ZrNi3 on H-terminated diamond(001) was studied in ML-r2SCAN with HSE06 band edges (remark: this method failed a lab check), where its electron barrier height equals 4.25 eV.
the ScAu/GaN (000-1) metal-semiconductor junction was studied in ML-r2SCAN with HSE06 band edges (remark: this method failed a lab check), where its electron barrier height equals 0.43 eV.
Within ML-r2SCAN with HSE06 band edges, TaIr3 on 3C-SiC(110) (remark: this method failed a lab check) is found to have an electron barrier height of 0.76 eV.
Within ML-r2SCAN with HSE06 band edges, the ZrH/Ge (110) metal-semiconductor junction (remark: this method failed a lab check) is found to have an electron barrier height of 0.55 eV.
the NbGa<sub>3</sub>/Ge (001) metal-semiconductor junction was studied in ML-r2SCAN with HSE06 band edges (remark: this method failed a lab check), where its electron barrier height equals 0.54 eV.
Au5Sn on AlP(001) was studied in ML-r2SCAN with HSE06 band edges (remark: this method failed a lab check), where its electron barrier height equals 0.93 eV.
the Ti<sub>4</sub>P<sub>3</sub>/GaAs (001) metal-semiconductor junction was studied in ML-r2SCAN with HSE06 band edges (remark: this method failed a lab check), where its electron barrier height equals 0.67 eV.
Within ML-r2SCAN with HSE06 band edges, the LaTe/Si (111) metal-semiconductor junction, with segregated Zr (remark: this method failed a lab check) is found to have an electron barrier height of 0.40 eV.
NbPt2 on O-terminated diamond(111) was studied in ML-r2SCAN with HSE06 band edges (remark: this method failed a lab check), where its electron barrier height equals 3.74 eV.
Within ML-r2SCAN with HSE06 band edges, the LaZn<sub>5</sub>/InP (001) metal-semiconductor junction (remark: this method failed a lab check) is found to have an electron barrier height of 0.08 eV.
the Ag/AlGaN<sub>2</sub> (0001) metal-semiconductor junction was studied in ML-r2SCAN with HSE06 band edges (remark: this method failed a lab check), where its electron barrier height equals 1.56 eV.
Within ML-r2SCAN with HSE06 band edges, the MoIr/c-BN (001) metal-semiconductor junction (remark: this method failed a lab check) is found to have an electron barrier height of 3.58 eV.
Within ML-r2SCAN with HSE06 band edges, TaNi3 on GaAs(110) (remark: this method failed a lab check) is found to have an electron barrier height of 0.57 eV.
the Ni<sub>2</sub>In/CdS (10-10) metal-semiconductor junction was studied in ML-r2SCAN with HSE06 band edges (remark: this method failed a lab check), where its electron barrier height equals 0.26 eV.
the Pt<sub>7</sub>Cu/GaAs (001) metal-semiconductor junction was studied in ML-r2SCAN with HSE06 band edges (remark: this method failed a lab check), where its electron barrier height equals 0.70 eV.
Within ML-r2SCAN with HSE06 band edges, the PtSi/O-terminated diamond (111) metal-semiconductor junction (remark: this method failed a lab check) is found to have an electron barrier height of 3.03 eV.
the RhGa/SiGe (001) metal-semiconductor junction was studied in ML-r2SCAN with HSE06 band edges (remark: this method failed a lab check), where its electron barrier height equals 0.77 eV.
the PtGe/diamond (001) metal-semiconductor junction was studied in ML-r2SCAN with HSE06 band edges (remark: this method failed a lab check), where its electron barrier height equals 4.65 eV.
the Hf<sub>2</sub>Pd/SiGe (110) metal-semiconductor junction was studied in ML-r2SCAN with HSE06 band edges (remark: this method failed a lab check), where its electron barrier height equals 0.53 eV.
Within ML-r2SCAN with HSE06 band edges, the ZrGa<sub>2</sub>/SiGe (110) metal-semiconductor junction (remark: this method failed a lab check) is found to have an electron barrier height of 0.52 eV.
Within ML-r2SCAN with HSE06 band edges, the YIr/AlSb (001) metal-semiconductor junction (remark: this method failed a lab check) is found to have an electron barrier height of 0.74 eV.
Within ML-r2SCAN with HSE06 band edges, the Re<sub>2</sub>P/Si (001) metal-semiconductor junction, with segregated Pd (remark: this method failed a lab check) is found to have an electron barrier height of 0.62 eV.
the HfGe/Ga<sub>2</sub>AsP (001) metal-semiconductor junction was studied in ML-r2SCAN with HSE06 band edges (remark: this method failed a lab check), where its electron barrier height equals 0.97 eV.
Within ML-r2SCAN with HSE06 band edges, ScH2 on ZnO(10-10) (remark: this method failed a lab check) is found to have an electron barrier height of -0.20 eV.
the NiSb<sub>2</sub>/c-BN (110) metal-semiconductor junction was studied in ML-r2SCAN with HSE06 band edges (remark: this method failed a lab check), where its electron barrier height equals 2.60 eV.
Within ML-r2SCAN with HSE06 band edges, the ReB<sub>2</sub>/InGaP<sub>2</sub> (110) metal-semiconductor junction (remark: this method failed a lab check) is found to have an electron barrier height of 0.61 eV.
Within ML-r2SCAN with HSE06 band edges, the NbPd<sub>3</sub>/GaSb (001) metal-semiconductor junction (remark: this method failed a lab check) is found to have an electron barrier height of 0.41 eV.
the BaSi/ZnO (0001) metal-semiconductor junction was studied in ML-r2SCAN with HSE06 band edges (remark: this method failed a lab check), where its electron barrier height equals -0.77 eV.
the ErBi/CdSe (000-1) metal-semiconductor junction was studied in ML-r2SCAN with HSE06 band edges (remark: this method failed a lab check; 4f levels left out), where its electron barrier height equals -0.14 eV.
the BaGe/CdZnTe<sub>2</sub> (110) metal-semiconductor junction was studied in ML-r2SCAN with HSE06 band edges (remark: this method failed a lab check), where its electron barrier height equals 0.17 eV.
the La<sub>2</sub>Ni<sub>3</sub>/BeTe (110) metal-semiconductor junction was studied in ML-r2SCAN with HSE06 band edges (remark: this method failed a lab check), where its electron barrier height equals 1.21 eV.
Within ML-r2SCAN with HSE06 band edges, ScRh on InAlAs2(001) (remark: this method failed a lab check) is found to have an electron barrier height of 0.40 eV.